Estimates, from a fitted model

# ML-estimated refractive index n; ML-estimated shear modulus [GPa]; ML-estimated melting temperature [kelvin]; ML-estimated heat of formation [eV/atom]
Ba$_{2.1}$Sr$_{0.9}$P$_2$O$_8$: 1.72, 40, 1820, -3.27
BaNF: 1.73, 22, 1199, -2.32
N$_2$H$_8$BaBr$_4$: 1.71, 7.7, 579, -0.92
(CsH$_4$)$_2$CF$_6$: 1.36, 5.1, 368, -1.56
CuCaP$_2$S$_7$: 2.32, 16, 935, -0.72
Ca4Mg2Ge3: 4.24, 35, 1531, -0.65
Mg$_2$BN$_2$F: 1.74, 41, 1617, -1.81
BSe$_3$H$_3$: 2.03, 5.2, 402, -0.21
Pb$_{0.552}$Cd$_{0.2675}$Ca$_{0.0055}$Sr$_{0.175}$F$_2$: 1.67, 25, 1050, -2.69
CrYb$_8$S$_{13}$F: 2.70, 35, 1732, -2.12
FBr: 1.87, 6.0, 250, -0.58
Ba2SiH2O5 (Imm2): 1.70, 27, 1321, -2.70
NdAgS$_2$: 2.76, 27, 1529, -1.54
KCo3P4H2O16: 1.76, 44, 1113, -2.05
KH$_4$GeN$_3$: 1.73, 23, 731, -0.32
AgLu(WO4)2: 2.20, 39, 1430, -2.36
IrCaS$_3$ (C2/c): 3.19, 44, 1449, -1.13
K3SmSb2: 3.07, 11, 1163, -0.75
PbCr$_2$RbF$_9$: 1.58, 27, 1117, -2.88
PdZn$_2$H$_2$O$_5$: 2.31, 47, 1107, -1.19
TiAu3S4: 3.23, 18, 1069, -0.48
ZnNa$_4$KCl$_3$O$_2$: 1.56, 16, 908, -1.89
F$_{14}$Ge$_2$H$_8$N$_2$Ti: 1.45, 12, 421, -1.99
SrGe(BO3)2 (R-3): 1.74, 63, 1601, -2.70
TmSmNd$_4$O$_9$: 2.03, 61, 2373, -3.76
Be$_4$KAsO$_7$: 1.61, 52, 1547, -2.61
C6O5I2N2: 1.82, 6.2, 488, -0.29
K2NiS2O14H12: 1.49, 13, 654, -1.37
AgHg2ClO5: 1.94, 10, 656, -0.33
MnH4(BrO)2: 1.72, 11, 546, -1.13
Gd$_{0.14}$BaY$_{0.86}$Mn$_2$O$_5$: 2.12, 66, 1930, -2.82
K8PtRh2Br16: 1.82, 7.2, 730, -1.39